These calculated values have been blurred a little, so none is exact

A Li–vacancy defect pair (Li_{Zn}–Vac_{Ga}) in IGZO in P2/m (ordered alloy phase) was studied in approximate hybrid DFT (HSE06) (remark: the host may rearrange around Li_Zn–v_Ga(+2); the host may rearrange around Li_Zn–v_Ga(+1); Li_Zn–v_Ga can rearrange into a lower defect), where its (2+/+) thermodynamic transition level above the valence band edge equals 1.36 eV.
Within approximate hybrid DFT (HSE06), F on O's site next to a vacancy of O in HfO2 in Pca21 is found to have a (3+/2+) thermodynamic transition level above the valence band edge of 3.79 eV.
Within approximate hybrid DFT (HSE06), an Al–Cl defect pair (Al_{Zn}–Cl_{Te}) in sphalerite zinc telluride (remark: the host may rearrange around Al_Zn–Cl_Te(0); Al_Zn–Cl_Te can rearrange into a lower defect) is found to have a (2+/0) thermodynamic transition level above the valence band edge of 1.38 eV.
A B–Ge defect pair (B_{Si}–Ge_{Si}) in 4H-silicon carbide in P6₃mc was studied in approximate hybrid DFT (HSE06), where its (0/−) thermodynamic transition level above the valence band edge equals 0.68 eV.
An As–vacancy defect pair (As_{Si}–Vac_{Si}) in zinc blende SiGe (ordered alloy phase) was studied in approximate hybrid DFT (HSE06) (remark: As_Si–v_Si(+1) can rearrange into a lower defect; As_Si–v_Si(0) can rearrange into a lower defect), where its (+/0) thermodynamic transition level above the valence band edge equals 0.11 eV.
Within approximate hybrid DFT (HSE06), Si on Zr's site next to Si on Zr's site in monoclinic ZrO2 in P21/c is found to have a (+/0) thermodynamic transition level above the valence band edge of 1.51 eV.
Within approximate hybrid DFT (HSE06), a B–Hf defect pair (B_{Al}–Hf_{Al}) in 2H-aluminum nitride is found to have a (2+/+) thermodynamic transition level above the valence band edge of 0.48 eV.
Within approximate hybrid DFT (HSE06), a vacancy–vacancy defect pair (Vac_{S}–Vac_{S}) in 2H-molybdenum disulfide in P6₃/mmc is found to have a (0/−) thermodynamic transition level above the valence band edge of 0.92 eV.